The numbers that follow are not calculations or measurements: all are machine-learned estimates of what the specified method would give. Some random noise has been added.

Within surrogate r²SCAN+rVV10, the work of separation (relaxed, with the impurity staying on whichever surface gives the lower energy) for the In(101)/Sr-terminated SrMoO₃(001) boundary decorated with 11.5 atoms of C per square nanometre (remark: this method has passed no lab check, and failed one on pairs that react) comes to 0.4 J m-2.
According to surrogate r²SCAN+rVV10, the impurity-modified work of separation for the Cu(111)/MoSi-terminated Mo₃Si(001) boundary decorated with O at 0.59 monolayer coverage (remark: this method has passed no lab check, and failed one on pairs that react) equals about 1.5 J m-2.
Result for the Cu(001)/V-terminated V₂AlC(0001) stack with a sheet density of 5.0e14 C atoms per cm² between the layers (remark: not checked against measurements), surrogate DFT (r2SCAN) level, relaxed separation energy per unit area: about 3.7 J m-2.
Surrogate DFT (r2SCAN) | the Y(0001)/ε-TaN-structured TaN(10-11) stack with 3.6e14 atoms/cm² of H between the layers (remark: not checked against measurements) | impurity-modified work of separation | about 2.7 J m-2
Density functional theory with surrogate r²SCAN+rVV10 puts the relaxed work of adhesion for a film of NiAl(110) on rock salt-structured TaN(110) with an amount of B equivalent to 1/4 ML at the interface (remark: this method has passed no lab check, and failed one on pairs that react) at about 3.20 J m-2.
For a film of Pt(001) on Sr-terminated SrHfO₃(101) with 12.1 atoms/nm² of Ti at the interface (remark: this method failed a lab check: a work of adhesion's change between two substrates), the surrogate r²SCAN+rVV10 relaxed work of separation (impurity left on the energetically preferred surface) is 1.77 J m-2.
With exchange and correlation described by surrogate r²SCAN+rVV10, the relaxed work of separation for a layer of Cu₃Au(111) on a substrate of Co-terminated CoSi(111) with Cl at an areal density of 6.0 nm^-2 sandwiched between them (remark: this method has passed no lab check, and failed one on pairs that react) is about 0.7 J m-2.
The surrogate DFT (r2SCAN) prediction for the interfacial work of separation (both surfaces relaxed, impurity retained by the one that binds it more strongly) of SnO₂(110) covered first with 2.3 atoms of O per square nanometre and then with Ti(0001) (remark: not checked against measurements) is 5.8 J m-2.
In the surrogate r²SCAN+rVV10 description of the Cr(110)/N-terminated ε-TaN-structured TaN(11-21) junction incorporating an amount of N equivalent to 0.75 ML (remark: this method has passed no lab check, and failed one on pairs that react), the relaxed work of separation is about 1.6 J m-2.
Checked the surrogate r²SCAN+rVV10 relaxed work of adhesion for the Au(001)/Y₂SiO₅(-111) interface after the addition of an amount of B equivalent to 0.45 ML (remark: this method failed a lab check: a work of adhesion's change between two substrates) and got 1.3 J m-2.
For reference, the surrogate r²SCAN+rVV10 relaxed adhesion energy (work per area to split the interface, minimized over which surface keeps the impurity) for the interface between Cu(111) and rutile-structured TiO₂(110) containing an amount of Ti equivalent to 1/4 ML (remark: this method failed a lab check: a work of adhesion's change between two substrates) is 1.3 J m-2.
Method: surrogate r²SCAN+rVV10; property: relaxed separation energy per unit area; structure: the In(101)/Sr-terminated SrMoO₃(001) stack with 6.4 H atoms per square nanometre between the layers (remark: this method has passed no lab check, and failed one on pairs that react); value: about 0.7 J m-2.
Surrogate DFT (r2SCAN) puts the film-substrate work of separation (including relaxation, with the impurity remaining on the surface where it is more stable) for Pd(111) in contact with ZnO(11-20) across an interface containing 4.6 atoms/nm² of Cl (remark: not checked against measurements) at about 0.30 J m-2.
